# Neural-network predictions for real and hypothetical materials (not simulated directly)

## MoB2(10-14)/ScNi2(100) interface, lattice match 3
ML-r²SCAN+rVV10 results
remark: this method failed a lab check
work per unit area to separate the interface into two free surfaces: 4.05 J m-2

## I-4 Ni3P(110) on P63/mmc Zr(0001)
ML-r²SCAN+rVV10 results
remark: this method failed a lab check
work per unit area to separate the interface into two free surfaces: 3.95 J m-2

## LuNbO4(110)/InGaO3(0001) interface
ML-r²SCAN+rVV10 results
remark: this method failed a lab check
work per unit area to separate the interface into two free surfaces: 1.60 J m-2

## TiN(100)/SrF2(111) interface
ML-r²SCAN+rVV10 results
remark: this method failed a lab check
work per unit area to separate the interface into two free surfaces: 0.62 J m-2

## R-3m Sr2NBr(10-11) on P4/nmm AgLaOS(001)
ML-r²SCAN+rVV10 results
remark: this method failed a lab check
work per unit area to separate the interface into two free surfaces: 1.00 J m-2

## triclinic HfZrO4(101) [baddeleyite (-101)]/ScPdSb(100) interface
ML-r²SCAN+rVV10 results
remark: this method failed a lab check
work per unit area to separate the interface into two free surfaces: 1.29 J m-2

## SnO2(100)/Sb2S3(100) interface
ML-r²SCAN+rVV10 results
remark: this method failed a lab check
work per unit area to separate the interface into two free surfaces: 0.45 J m-2

## Ta5N6(0001)/RbLuS2(10-11) interface, lattice match 3
ML-r²SCAN+rVV10 results
remark: this method failed a lab check
work per unit area to separate the interface into two free surfaces: 1.11 J m-2

## P3m1 CuScS2(11-20) on Fm-3m NaCl(100)
ML-r²SCAN+rVV10 results
remark: this method failed a lab check
work per unit area to separate the interface into two free surfaces: 0.42 J m-2

## AlGaAs2(112) [zincblende (110)]/TeO3(0001) interface, lattice match 2
ML-r²SCAN+rVV10 results
remark: this method failed a lab check
work per unit area to separate the interface into two free surfaces: 3.36 J m-2

## NiSb2(101)/ferroelectric orthorhombic ZrO2(100) interface
ML-r²SCAN+rVV10 results
remark: this method failed a lab check
work per unit area to separate the interface into two free surfaces: 0.50 J m-2

## AgBr(100)/Sm2O2Se(01-11) interface
ML-r²SCAN+rVV10 results
remark: this method failed a lab check
work per unit area to separate the interface into two free surfaces: 0.76 J m-2

## I41/a SrAu2O4(100) on Pmmn Cu3Sn(001)
ML-r²SCAN+rVV10 results
remark: this method failed a lab check
work per unit area to separate the interface into two free surfaces: 2.64 J m-2

## PbS(100)/Bi2GeTe4(0001) interface
ML-r²SCAN+rVV10 results
remark: this method failed a lab check
work per unit area to separate the interface into two free surfaces: 0.37 J m-2

## Pnma TiSi(110) on Cmcm HfGe2(010), fit 4
ML-r²SCAN+rVV10 results
remark: this method failed a lab check
work per unit area to separate the interface into two free surfaces: 2.70 J m-2

## MnO(100)/InSb(110) interface
ML-r²SCAN+rVV10 results
remark: this method failed a lab check
work per unit area to separate the interface into two free surfaces: 0.45 J m-2

## rhombohedral MoS2(0001)/InGa3N4(010) [wurtzite (11-20)] interface
ML-r²SCAN+rVV10 results
remark: this method failed a lab check
work per unit area to separate the interface into two free surfaces: 0.42 J m-2

## δ-NbN(100)/rhombohedral Al2O3(0001) interface
ML-r²SCAN+rVV10 results
remark: this method failed a lab check
work per unit area to separate the interface into two free surfaces: 1.37 J m-2

## P63mc ZnO(10-10) on R-3m KHoS2(10-14), fit 2
ML-r²SCAN+rVV10 results
remark: this method failed a lab check
work per unit area to separate the interface into two free surfaces: 1.09 J m-2

## Cu2SnS3(010)/Hf5Ge3(10-10) interface
ML-r²SCAN+rVV10 results
remark: this method failed a lab check
work per unit area to separate the interface into two free surfaces: 3.19 J m-2

## AlInP2(100) [zincblende (110)]/ZnO(10-10) interface
ML-r²SCAN+rVV10 results
remark: this method failed a lab check
work per unit area to separate the interface into two free surfaces: 1.55 J m-2

## Mo3Ge(100)/V2GaC(0001) interface
ML-r²SCAN+rVV10 results
remark: this method failed a lab check
work per unit area to separate the interface into two free surfaces: 4.86 J m-2

## P4/mmm MnIr(112) on P6222 CrSi2(10-10)
ML-r²SCAN+rVV10 results
remark: this method failed a lab check
work per unit area to separate the interface into two free surfaces: 4.63 J m-2

## Bi(0001)/AgGaS2(101) interface
ML-r²SCAN+rVV10 results
remark: this method failed a lab check
work per unit area to separate the interface into two free surfaces: 0.41 J m-2